Estimates for ideal, clean interfaces

HfC (100) deposited on IrSi (011) / ML-predicted r2SCAN+rVV10 / work of separation W_sep: 2.41 J/m²
perovskite CaSnO₃ (010) deposited on Ca₂GeO₄ (010) / ML-predicted r2SCAN+rVV10 / work of separation W_sep: 1.66 J/m²
Co₂Si (001) deposited on LiGa (110) / ML-predicted r2SCAN+rVV10 / work of separation W_sep: 2.65 J/m²
AlInAs₂ (001) [zincblende (100)] deposited on AlAs (100) / ML-predicted r2SCAN+rVV10 / work of separation W_sep: 1.39 J/m²
C2/m CuAl(001) on Fddd SrN6(011) / ML-predicted r2SCAN+rVV10 (remark: this method failed a lab check: work of separation) / work of separation W_sep: 0.66 J/m²
PrCd (111) deposited on hexagonal MoS₂ (0001) / ML-predicted r2SCAN+rVV10 (remark: this method failed a lab check: work of separation) / work of separation W_sep: 1.38 J/m²
Ni₃C (011̄2) deposited on CrSb (101̄0) / ML-predicted r2SCAN+rVV10 / work of separation W_sep: 2.89 J/m²
C2/m TaSb2(20-1) on Pm-3m NiAl(111) / ML-predicted r2SCAN+rVV10 / work of separation W_sep: 2.07 J/m²
TiAl (101) deposited on BaNbO₃ (110) / ML-predicted r2SCAN+rVV10 / work of separation W_sep: 2.02 J/m²
NbTe₄ (100) deposited on HfIr₃ (111) / ML-predicted r2SCAN+rVV10 / work of separation W_sep: 2.06 J/m²
TaN (112̄0) [P6̄m2] deposited on Ag (100) / ML-predicted r2SCAN+rVV10 / work of separation W_sep: 2.47 J/m²
P-31c Ti6O(0001) on P-4m2 CdZnTe2(100) [zincblende (110)] / ML-predicted r2SCAN+rVV10 (remark: this method failed a lab check: work of separation) / work of separation W_sep: 2.11 J/m²
Fm-3m Pd(111) on I4/m Nb5Se4(110) / ML-predicted r2SCAN+rVV10 / work of separation W_sep: 2.48 J/m²
NbSi₂ (101̄0) deposited on MnIr (110) / ML-predicted r2SCAN+rVV10 / work of separation W_sep: 3.92 J/m²
Pm-3n Nb3Te(110) on Fd-3m LaRh2(100) / ML-predicted r2SCAN+rVV10 / work of separation W_sep: 4.3 J/m²
Rh₂P (110) deposited on ZnSe (110) / ML-predicted r2SCAN+rVV10 (remark: this method failed a lab check: work of separation) / work of separation W_sep: 1.54 J/m²
ThNi₂ (101̄1) deposited on CaS (100) / ML-predicted r2SCAN+rVV10 (remark: this method failed a lab check: work of separation) / work of separation W_sep: 0.9 J/m²
I4/mcm Ta5Ge3(101) on C2/c Pd5B2(100) / ML-predicted r2SCAN+rVV10 / work of separation W_sep: 4.03 J/m²
Tb (0001) deposited on Co₂B (110) / ML-predicted r2SCAN+rVV10 / work of separation W_sep: 4.38 J/m²
hexagonal Co (0001) deposited on IrO₂ (110) / ML-predicted r2SCAN+rVV10 / work of separation W_sep: 2.72 J/m²
HfH₂ (112) deposited on PdGa (100) / ML-predicted r2SCAN+rVV10 / work of separation W_sep: 2.69 J/m²
CrB (010) deposited on BaS₃ (100) / ML-predicted r2SCAN+rVV10 (remark: this method failed a lab check: work of separation) / work of separation W_sep: 2.76 J/m²
Ta₂Ni (211) deposited on RbLaO₂ (101̄4) / ML-predicted r2SCAN+rVV10 (remark: this method failed a lab check: work of separation) / work of separation W_sep: 1.4 J/m²
PtCoO₂ (0001) deposited on TlInS₂ (0001) / ML-predicted r2SCAN+rVV10 (remark: this method failed a lab check: work of separation) / work of separation W_sep: 1.45 J/m²